Machine-learning estimates, not calculations

ML-predicted r2SCAN+rVV10 gives Ni3P (100) [I-4] on top of Cr (100) [Im-3m] a work of interfacial separation of 3.83 J/m^2.

ML-predicted r2SCAN+rVV10 predicts that Co (10-10) [P63/mmc] on top of Ga2O3 (01-12) [R-3c] (remark: this method failed a lab check: work of separation) has a work of interfacial separation of 1.74 J/m^2.

ML-predicted r2SCAN+rVV10 gives YB12 (110) [Fm-3m] on top of BaSb2O6 (10-11) [P-31m] (remark: this method failed a lab check: work of separation) a work of interfacial separation of 2.53 J/m^2.

ML-predicted r2SCAN+rVV10 predicts that MnAs (10-11) [P63/mmc] on top of Ta (110) [Im-3m] has a work of interfacial separation of 3.56 J/m^2.

ML-predicted r2SCAN+rVV10 predicts that PrCd (111) [Pm-3m] on top of Co2FeAl (100) [Fm-3m] has a work of interfacial separation of 3.18 J/m^2.

ML-predicted r2SCAN+rVV10 predicts that Sn (100) [I41/amd] on top of YN (100) [Fm-3m] (remark: this method failed a lab check: work of separation) has a work of interfacial separation of 0.94 J/m^2.

ML-predicted r2SCAN+rVV10 predicts that Pt (111)/NiSi (111) (remark: this method has passed no lab check, and failed one on pairs that react) has a work of separation (WoS) of 4.1 J/m^2.

ML-predicted r2SCAN+rVV10 predicts that NiAs (10-11) [P63/mmc] on top of Nb4N5 (100) [I4/m] has a work of interfacial separation of 2.12 J/m^2.

ML-predicted r2SCAN+rVV10 predicts that I41md NbAs(001) on Pnma NiSi(001) has a work of interfacial separation of 4.27 J/m^2.

ML-predicted r2SCAN+rVV10 gives YSe (100) [Fm-3m] on top of AgAlSe2 (101) [I-42d] (remark: this method failed a lab check: work of separation) a work of interfacial separation of 0.88 J/m^2.

ML-predicted r2SCAN+rVV10 predicts that Ru (10-10) [P63/mmc] on top of MgAl2C2 (10-11) [P-3m1] (remark: this method failed a lab check: work of separation) has a work of interfacial separation of 2.69 J/m^2.

ML-predicted r2SCAN+rVV10 predicts that MnSe (100) [Fm-3m] on top of Sr4As2O (001) [I4/mmm] has a work of interfacial separation of 0.79 J/m^2.